{"compound": "Tl2Zn3GeTeSeO8", "space_group": "P-1", "method": "ML-r²SCAN+rVV10", "estimated band gap [eV]": 2.71}